Throughout this document, values are a machine-learned model's estimates of what the named functional would produce, not calculations or measurements. Some random noise has been added.

Using ML-predicted r2SCAN, we find that the dopant segregation energy for a single aluminum interstitial at the plane of contact between Ti₃Rh₅ (relaxed from COD 1523696) and Si(111) (remark: an idealized interface) is -2.9 eV.
Checked the ML-predicted r2SCAN relaxed separation energy per unit area for a film of Al(111) on B-terminated AlB₂(0001) (aluminium diboride structure) with 8.6 carbon atoms per square nanometre at the interface (remark: not checked against measurements) and got 0.8 J/m2.
The ML-predicted r2SCAN functional places the bulk-to-interface segregation energy for the molybdenum interstitial at the Si(111) face beneath a layer of Ca (remark: an idealized interface) at -1.1 eV.
The table lists the ML-predicted HSE06 binding energy E_b for neutral defects (> 0 is attractive) for Zr_{Zn}-C_{i} in zinc-blende SZn (F-43m) as 3.4 eV.
Entry for the O<sub>i</sub>–Ge<sub>Zn</sub> complex in cubic zinc sulfide: ML-predicted HSE06 association energy (> 0 is attractive) for neutral defects = about 3.6 eV.
The ML-predicted HSE06 prediction for the binding energy (positive if they attract) (between neutral defects) of nitrogen at the phosphorus position next to a vanadium interstitial defect in zinc-blende InP (F-43m) is about 1.66 eV.
With exchange and correlation described by ML-predicted HSE06, the binding energy of the complex (neutral pair from neutral constituents, positive = bound) for the H-H pair (H(i)–H(i)) in zinc blende Si0.5Ge0.5 (chemically ordered alloy) is 2.5 eV.
For the binding energy (positive if they attract) (between neutral defects) of a nearest-neighbor V_{Si}–Br_{C} pair in 4H-carborundum, ML-predicted HSE06 yields about 7.0 eV.
With the ML-predicted r2SCAN functional, the interfacial segregation energy for a single iron interstitial at the junction of LaZn₄ and Si(001) (remark: an idealized interface) works out to about -2.4 eV.
Here the incremental binding energy (separate cluster and interstitial minus the combined complex, all neutral) for the complex formed when a single platinum interstitial joins the Be4V complex in diamond-cubic Ge (Fd-3m) is given by ML-predicted HSE06 as 3.6 eV.
In ML-predicted HSE06, the binding energy Eb for neutral defects (positive if bound) associated with a pair made of a substitutional Be dopant and Ti in an interstitial position in diamond cubic Si (Fd-3m) is about 2.21 eV.
The predicted segregation energy (best interface site versus semiconductor bulk, negative values favour pile-up) for zinc at an interstitial site at the interface of Lu₃Si₅ on Ge(111) (remark: an idealized interface), using ML-predicted r2SCAN, is about -1.7 eV.
Within ML-predicted HSE06, the interstitial binding energy (relative to the existing neutral cluster and a distant neutral interstitial, positive if bound) for the complex formed when an interstitial chromium atom joins a vacancy whose nearest neighbours include two Se in diamond cubic Si (Fd-3m) comes to about 1.67 eV.
Evaluating the total cluster binding energy for a vacancy whose nearest neighbours include one Zn and three Si in Ge (germanium) (remark: all defects neutral) with ML-predicted HSE06 gives about 1.26 eV.
In this work, the interface segregation energy (lowest-energy interface site minus semiconductor bulk site) for one manganese atom in an interstitial position at the interface of Ge(110) with an overlayer of Zr₃Si₂ (remark: an idealized interface) at the ML-predicted r2SCAN level is about -3.33 eV.
Turning to a Na–Zn defect pair (Na_{i}–Zn_{Si}) in diamond cubic silicon (Fd-3m, cubic), the ML-predicted HSE06 E_bind for neutral defects (energy cost of separating the pair) amounts to about 2.0 eV.
If ML-predicted HSE06 is used for Br on Ge's site next to Ga on Si's site in zinc-blende SiGe (F-43m, an ordered alloy), the resulting E$_{bind}$ (neutral pair from neutral constituents, energy cost of separating the pair) is 1.7 eV.
